## Ga4 In2 S9 (space group Cmc21)
ML-r2SCAN+rVV10 results
minimum lattice thermal conductivity κ_min: 0.628 W/m·K

## Mg1 Ni3 Sr2 Ti1 Zn4 (space group Ibam)
ML-r2SCAN meta-GGA results
remark: probably metallic, and in good metals electrons carry most of the heat
minimum lattice thermal conductivity κ_min: 0.675 W/m·K

## B1 Cu7 Ta1 Y1 Zr2 (space group Cm)
ML-r2SCAN meta-GGA results
remark: probably metallic, and in good metals electrons carry most of the heat
minimum lattice thermal conductivity κ_min: 0.92 W/m·K

## Bi3 Ga12 Zn1 (space group P4/mmm)
ML-r2SCAN meta-GGA results
remark: probably metallic, and in good metals electrons carry most of the heat
minimum lattice thermal conductivity κ_min: 0.355 W/m·K

## Ba1 Ca1 Pt1 Sn3 (space group P212121)
ML-r2SCAN meta-GGA results
remark: probably metallic, and in good metals electrons carry most of the heat
minimum lattice thermal conductivity κ_min: 0.410 W/m·K

## Ag2 Au3 Sr1 (space group P6/mmm)
ML-r2SCAN meta-GGA results
remark: probably metallic, and in good metals electrons carry most of the heat
minimum lattice thermal conductivity κ_min: 0.466 W/m·K

## Ir2 La1 Zr5 (space group Immm)
ML-r2SCAN meta-GGA results
remark: probably metallic, and in good metals electrons carry most of the heat
minimum lattice thermal conductivity κ_min: 0.560 W/m·K

## O8 Ru3 (space group Pmma)
ML-r2SCAN meta-GGA results
remark: probably metallic, and in good metals electrons carry most of the heat
minimum lattice thermal conductivity κ_min: 1.70 W/m·K